Surrogate-model predictions for known or invented materials (not simulated directly)

Within ML-r2SCAN+rVV10, monolayer WSSe (S side down) on TaC(100) is found to have an unrelaxed work of separation W_sep of 0.67 J m-2.